Q: What does ML-r²SCAN with HSE06 band edges give for a HfNi2Ga/diamond(110) stack (remark: this method failed a lab check)?
A: The Schottky barrier Φ_n is 4.32 eV.

Q: What does ML-r²SCAN with HSE06 band edges give for a Mo2B/AlGaAs2(110) stack (remark: this method failed a lab check)?
A: The Schottky barrier Φ_n is 0.70 eV.

Task: estimate the ML-r²SCAN with HSE06 band edges result for a ScSb/InGaAs2(001) stack (remark: this method failed a lab check).
Answer: Schottky barrier Φ_n -0.20 eV

Q: What does ML-r²SCAN with HSE06 band edges give for OsB2 on 4H-SiC(0001) (remark: this method failed a lab check)?
A: The Schottky barrier Φ_n is 1.68 eV.

Q: What does ML-r²SCAN with HSE06 band edges give for an Er5Si3/Si(111) stack, with Er segregated at the interface (remark: this method failed a lab check; 4f levels left out)?
A: The Schottky barrier Φ_n is 0.24 eV.

Task: estimate the ML-r²SCAN with HSE06 band edges result for a TiCr2/AlGaN2(10-10) stack (remark: this method failed a lab check).
Answer: Schottky barrier Φ_n 1.49 eV

Q: What does ML-r²SCAN with HSE06 band edges give for YSi on AlGaN2(10-10) (remark: this method failed a lab check)?
A: The Schottky barrier Φ_n is 1.77 eV.

Task: estimate the ML-r²SCAN with HSE06 band edges result for YPb3 on CdTe(001) (remark: this method failed a lab check).
Answer: Schottky barrier Φ_n 0.00 eV